Estimates for ideal, clean interfaces

When Ti$_{5}$Se$_{4}$(110) (I4/m) on an AlAs(110) (F$\bar{4}$3m) substrate is calculated with ML-estimated r2SCAN+rVV10 (remark: this method failed a lab check: work of separation), the interface separation energy is 0.56 J m-2.
We ran ML-estimated r2SCAN+rVV10 on TaGe$_{2}$(10$\bar{1}$1) (P6$_{2}$22) on a HfH$_{2}$(112) (I4/mmm) substrate and found that its interface separation energy is 2.59 J m-2.
When Pd$_{7}$Se$_{2}$(001) (P2$_{1}$/c) on a LuMg(100) (Pm$\bar{3}$m) substrate is calculated with ML-estimated r2SCAN+rVV10, the interface separation energy is 4.82 J m-2.
When CoSn(0001) (P6/mmm) on a Ni$_{3}$B(010) (Pnma) substrate is calculated with ML-estimated r2SCAN+rVV10, the interface separation energy is 4.52 J m-2.
When V$_{2}$AlC(10$\bar{1}$0) (P6$_{3}$/mmc) on a B$_{6}$P(10$\bar{1}$1) (R$\bar{3}$m) substrate is calculated with ML-estimated r2SCAN+rVV10 (remark: this method failed a lab check: work of separation), the interface separation energy is 2.15 J m-2.
When ScTe(10$\bar{1}$0) (P6$_{3}$/mmc) on a La$_{2}$O$_{2}$Se(0001) (P$\bar{3}$m1) substrate is calculated with ML-estimated r2SCAN+rVV10 (remark: this method failed a lab check: work of separation), the interface separation energy is 0.71 J m-2.
When ThCl$_{4}$(001) (I4$_{1}$/amd) on a BaHCl(001) (P4/nmm) substrate is calculated with ML-estimated r2SCAN+rVV10, the interface separation energy is 0.3 J m-2.
When a CuZn(110) coating on IrO$_{2}$(110) is calculated with ML-estimated r2SCAN+rVV10 (remark: this method has passed no lab check, and failed one on pairs that react), the work of interfacial separation per unit area is 2.47 J m-2.
When As(0001) (R$\bar{3}$m) on a CuGaSe$_{2}$(110) (I$\bar{4}$2d) substrate is calculated with ML-estimated r2SCAN+rVV10 (remark: this method failed a lab check: work of separation), the interface separation energy is 0.26 J m-2.
We ran ML-estimated r2SCAN+rVV10 on Mo$_{2}$B(001) (I4/mcm) on a LaMg$_{3}$(110) (Fm$\bar{3}$m) substrate and found that its interface separation energy is 2.88 J m-2.
When PbBr$_{2}$(001) (Pnma) on an In$_{6}$WO$_{12}$(11$\bar{2}$0) (R$\bar{3}$) substrate is calculated with ML-estimated r2SCAN+rVV10, the interface separation energy is 0.71 J m-2.
When a Pt(111) coating on MoO$_{2}$(010) is calculated with ML-estimated r2SCAN+rVV10 (remark: this method has passed no lab check, and failed one on pairs that react), the work of interfacial separation per unit area is 0.91 J m-2.
We ran ML-estimated r2SCAN+rVV10 on a Pd(001) coating on Mo-terminated Mo$_{3}$Si(001) (remark: this method has passed no lab check, and failed one on pairs that react) and found that its work of interfacial separation per unit area is 4.42 J m-2.
We ran ML-estimated r2SCAN+rVV10 on P-3m1 PtS2(0001) on P-3m1 La2O3(01-11) and found that its interface separation energy is 0.52 J m-2.
When I4/mmm NbGa3(112) on Fd-3m YRh2(100) is calculated with ML-estimated r2SCAN+rVV10, the interface separation energy is 3.54 J m-2.
We ran ML-estimated r2SCAN+rVV10 on a Sr(111) coating on Ta-terminated tungsten carbide-type TaN(10$\bar{1}$2) (remark: this method has passed no lab check, and failed one on pairs that react) and found that its work of interfacial separation per unit area is 1.83 J m-2.